Note: every value here is a machine-learned estimate of the named method's result; none was calculated or measured. Some random noise has been added.

In the ML-r²SCAN description of the CuPd(110)/PdCoO₂(011̄2) (delafossite structure) interface with 13.5 atoms of Si per square nanometre (remark: not checked against measurements), the work of separation is about 2.2 J/m^2.
ML-HSE puts the binding energy E<sub>b</sub> (positive = bound) for neutral defects for As on Ge's site next to interstitial Ta in diamond-cubic Ge (Fd-3m) at 0.44 eV.
For the binding energy Eb (neutral pair from neutral constituents, positive means attraction) of an interstitial titanium atom complexed with sulfur at the arsenic position in cubic BAs, ML-HSE yields about 1.45 eV.
ML-r²SCAN puts the segregation energy (energy change on moving the dopant from inside the semiconductor to its most stable interface site) for an interstitial vanadium atom at the interface of Ge(100) with an overlayer of Ni₃Ge (remark: an idealized interface) at -3.3 eV.
If ML-HSE is used for a Hf_i-W_i pair in 4H-SiC (P63mc), the resulting binding energy E_b (positive means attraction) for neutral defects is 2.87 eV.
The entry for IrGa on Si(111) with the vanadium interstitial at the interface (remark: an idealized interface) records the ML-r²SCAN best-site segregation energy as -2.54 eV.
The predicted work of separation for the Co(0001)-on-TiO₂(101) (rutile structure) interface carrying a sheet density of 4.0e14 B atoms per cm² (remark: this method failed a lab check: a work of adhesion's change between two substrates), using ML-r²SCAN+rVV10, is about 1.21 J/m^2.
ML-r²SCAN best-site segregation energy (interface minus semiconductor interior) for the Se-on-Si substitution placed at the V₃Pd-on-Si(110) interface (remark: an idealized interface): about -2.3 eV.
Density functional theory with ML-HSE puts the pair binding energy (neutral pair from neutral constituents, > 0 is attractive) for In on Ge's site next to interstitial Ru in diamond-cubic Ge (Fd-3m) at 1.1 eV.
Based on ML-r²SCAN+rVV10, the separation energy per unit area (after relaxation, impurity kept on the side that minimizes the energy) for the interface between TiAl(101) and HfO₂(210) (polar orthorhombic hafnia structure) containing 11.4 atoms/nm² of Si (remark: this method failed a lab check: a work of adhesion's change between two substrates) is estimated at about 1.2 J/m^2.
